Take the ML-estimated band gap E_g of Li2TeS4 to be 1.91 eV.

It is well established that the ML-estimated band-gap energy of GaW4Se8 is 0.59 electronvolts.